Ag3AsS3 (No. 5) / ML-r²SCAN+rVV10 shifted to the HSE06 gap / n(0): 2.7
Ti4Pt(PO4)6 (R3) / ML-r²SCAN+U shifted to the HSE06 gap / n(0): 1.9
CaSi6As8 (No. 44) / ML-r²SCAN shifted to the HSE06 gap / n(0): 3.2
Cu2MnHfSe4 (P-1) / ML-r²SCAN shifted to the HSE06 gap / n(0): 3.1
Pb14H15IO2 (No. 4) / ML-r²SCAN+rVV10 shifted to the HSE06 gap / n(0): 2.9
Ta9MoPb12O22F31 (No. 87) / ML-r²SCAN shifted to the HSE06 gap / n(0): 2.0
Sn(HfO3)2 (No. 14) / ML-r²SCAN shifted to the HSE06 gap / n(0): 2.0
Sn16H20CoN14O2 (P-1) / ML-r²SCAN+rVV10 shifted to the HSE06 gap / n(0): 2.2
BaCd2As2 (barium cadmium arsenide) (No. 70) / ML-r²SCAN+rVV10 shifted to the HSE06 gap / n(0): 3.4
Tl2CuF3 (thallium copper fluoride) (No. 58) / ML-r²SCAN shifted to the HSE06 gap + spin-orbit coupling / n(0): 2.1
Se13H17NO3S3 (No. 2) / ML-r²SCAN+rVV10 shifted to the HSE06 gap / n(0): 2.3
Au4CdPu3O12 (gold cadmium plutonium oxide) (No. 229) / ML-r²SCAN shifted to the HSE06 gap / n(0): 2.9